These calculated values have been blurred a little, so none is exact.

Within the approximate r2SCAN meta-GGA approximation, the segregation energy (from the interior of In0.5Ga0.5As) for interfacial N occupying As or P lattice sites in the In0.5Ga0.5As/InP(001) heterostructure (at a coverage of 0.72 × 10¹⁴ atoms cm⁻²) takes the value -0.11 eV.
The approximate HSE06 hybrid DFT value of the segregation energy (from the interior of Ge) for substitutional Be on Ge or Si sites at the Si0.5Ge0.5/Ge(001) interface (at a coverage of 1.55 × 10¹⁴ atoms cm⁻²) (remark: the alloy is an ordered stand-in) is 0.13 eV.
For a film of B6As(10-11) on Zn2V2O7(110), approximate r²SCAN+rVV10 with HSE06 band edges gives the valence offset (film less substrate) as about 1.64 eV.
For the interface of GaAs0.875P0.125 with Ge on a (110) Ge substrate, approximate HSE06+SOC gives the hole barrier from the first layer into the second as -0.5 eV.
Approximate r²SCAN (VASP, on a learned potential's structure, coarse mesh) puts the segregation energy per defect for a Σ = 9 (221) CSL boundary in copper containing an interstitial C atom at site 1, O in place of the loosely packed host atom and S in place of the tightly packed one at about -0.63 eV.
Method: approximate r²SCAN+rVV10 with HSE06 band edges; property: conduction offset (film less substrate); structure: R-3m Bi2Se3(0001) on Fd-3m Si(111); value: about -0.66 eV.
Turning to C on O's site next to Mg on Hf's site in HfZrO4 (Pc, an ordered alloy), the approximate HSE06 hybrid DFT metastable transition level below conduction band (+3/+2) amounts to 3.61 eV.
Q: What is the approximate r2SCAN meta-GGA unrelaxed work of separation for a RhW electrode on a-SiO2 (remark: a learned potential made the glass)? A: 0.43 J/m².
The approximate r2SCAN meta-GGA result for the lowest energy found relative to the nearest pair (charge -2, 4.45 Å apart) of the Sn_Hf–C_O center in baddeleyite-type HfO2 is 0.75 eV.
With approximate r2SCAN meta-GGA, the top of the highest hop in which the guest moves for S migration by the vacancy mechanism in InP (F-43m, zinc-blende, on P's site, paired with a vacancy of P, charge 0) is 2.0 eV.
Using approximate r²SCAN+rVV10 with HSE06 band edges, we find that the valence offset (film less substrate) for Pm-3m SrTiO3(110) on Pnma Sb2S3(100) is about -0.66 eV.
Here the segregation energy from the bulk for Al in a void of the film (site 1, with 2 Ti and 6 Si as neighbours) at a contact of amorphous Ti0.50Si0.50 on Si, wide sample 3 is given by approximate r²SCAN (VASP, relaxed, k points: 3) as about -0.6 eV.
Approximate r2SCAN meta-GGA predicts the segregation energy per defect for the Ru (10-11) grain boundary with substitutional S at the tight site to be about -1.33 eV.
The approximate r²SCAN+rVV10 number for the work of separation of Fd-3m MgSc2S4(110) on Fm-3m CaSe(100) is 0.87 J/m².
Entry for V_Ge-mediated P_Ge diffusion in diamond-cubic Ge (-2 charge state, unpaired electrons: 1) (remark: At the lowest form or the saddle a carrier is only weakly bound, and spreads over much of the supercell): approximate HSE06 hybrid DFT migration barrier (in all three dimensions) = about 1.03 eV.
In approximate r2SCAN meta-GGA, the upper bound on the migration barrier (in all three dimensions) associated with argon hopping between interstitial positions in corundum Al2O3 (neutral) (remark: The lowest form's or the saddle's largest moves, in the smaller cell and then in HSE06, add up to over 0.8 Å, so HSE06's value is less sure) is 2.74 eV.
In this work, the segregation energy (from the interior of Ge) for substitutional S on Ge or Si sites at the Si0.5Ge0.5/Ge(001) interface (at a coverage of 1.55 × 10¹⁴ atoms cm⁻²) (remark: the alloy is an ordered stand-in) at the approximate HSE06 hybrid DFT level is about -0.26 eV.
The approximate r²SCAN+rVV10 with HSE06 band edges result for the valence offset (film less substrate) of a film of tetragonal BaTiO3(110) on AlGa3N4(010) [wurtzite (11-20)] is about -2.1 eV.
